# Predictions of a model fitted to DFT for possibly hypothetical materials

Calculations on the In0.25Al0.375Ga0.375As/In0.25Al0.5625Ga0.1875As0.4375Sb0.5625 heterojunction, strained to GaSb (001) with ML-HSE06 + spin-orbit coupling (remark: this method failed a lab check) yield a valence band offset ΔE_v (positive if lower in the second layer) of -0.1 eV. With ML-HSE06 + spin-orbit coupling, we obtain for In0.25Ga0.75As0.4375P0.5625/Al0.375Ga0.625As on GaAs(001) (remark: this method failed a lab check) a valence band offset ΔE_v (positive if lower in the second layer) of 0.0 eV. Calculations on the In0.125Ga0.875N/In0.3125Al0.4375Ga0.25N heterojunction, strained to ZnO (0001) with ML-HSE06 + spin-orbit coupling (remark: this method failed a lab check) yield a valence band offset ΔE_v (positive if lower in the second layer) of 0.1 eV. With ML-HSE06 + spin-orbit coupling, we obtain for the Zn0.1875Cd0.8125Se/Hg0.25Zn0.75Te heterojunction, strained to ZnTe (001) (remark: this method failed a lab check) a valence band offset ΔE_v (positive if lower in the second layer) of -0.9 eV. Calculations on the Al0.9375Ga0.0625As0.8125P0.1875/Hg0.125Zn0.875S0.125Se0.875 heterojunction, strained to Ge (110) with ML-HSE06 + spin-orbit coupling (remark: this method failed a lab check) yield a valence band offset ΔE_v (positive if lower in the second layer) of 0.4 eV. Calculations on the GaAs/In0.5Al0.5P heterojunction, strained to InP (001) with ML-HSE06 + spin-orbit coupling (remark: this method failed a lab check) yield a valence band offset ΔE_v (positive if lower in the second layer) of 0.7 eV. With ML-HSE06 + spin-orbit coupling, we obtain for the Cd0.75Mg0.25S0.5Se0.5/ZnS0.25Se0.0625Te0.6875 heterojunction, strained to Si (001) (remark: this method failed a lab check) a valence band offset ΔE_v (positive if lower in the second layer) of -1.2 eV. Calculations on the GaAs/Al0.0625In0.9375P0.6875Sb0.3125 heterojunction, strained to Al0.875Ga0.125As (001) with ML-HSE06 + spin-orbit coupling (remark: this method failed a lab check) yield a valence band offset ΔE_v (positive if lower in the second layer) of -0.5 eV. With ML-HSE06 + spin-orbit coupling, we obtain for the In0.0625Al0.5625Ga0.375As0.9375P0.0625/Al0.75Ga0.25As0.25Sb0.75 heterojunction, strained to In0.75Al0.25As (001) (remark: this method failed a lab check) a valence band offset ΔE_v (positive if lower in the second layer) of -0.3 eV. With ML-HSE06 + spin-orbit coupling, we obtain for Zn0.0625Cd0.9375Te/Cd0.75Mg0.25Te on InSb(110) (remark: this method failed a lab check) a valence band offset ΔE_v (positive if lower in the second layer) of 0.2 eV. With ML-HSE06 + spin-orbit coupling, we obtain for the AlAs/Al0.75Ga0.25As0.6875Sb0.3125 heterojunction, strained to Ge (110) (remark: this method failed a lab check) a valence band offset ΔE_v (positive if lower in the second layer) of -0.8 eV. With ML-HSE06 + spin-orbit coupling, we obtain for the GaAs0.25Sb0.75/In0.75Ga0.25As heterojunction, strained to GaAs (001) (remark: this method failed a lab check) a valence band offset ΔE_v (positive if lower in the second layer) of 0.6 eV. With ML-HSE06 + spin-orbit coupling, we obtain for the Mg0.0625Zn0.9375O/Cd0.1875Zn0.8125O heterojunction, strained to Al0.375Ga0.625N (0001) (remark: this method failed a lab check) a valence band offset ΔE_v (positive if lower in the second layer) of -0.1 eV. Calculations on the GaAs0.375P0.625/GaP heterojunction, strained to AlAs (110) with ML-HSE06 + spin-orbit coupling (remark: this method failed a lab check) yield a valence band offset ΔE_v (positive if lower in the second layer) of 0.1 eV. With ML-HSE06 + spin-orbit coupling, we obtain for the Ge/Al0.75Ga0.25As0.0625Sb0.9375 heterojunction, strained to Ge (110) (remark: this method failed a lab check) a valence band offset ΔE_v (positive if lower in the second layer) of -0.2 eV. Calculations on the Si0.03125Ge0.96875/In0.3125Ga0.6875P heterojunction, strained to GaAs (001) with ML-HSE06 + spin-orbit coupling (remark: this method failed a lab check) yield a valence band offset ΔE_v (positive if lower in the second layer) of 0.9 eV.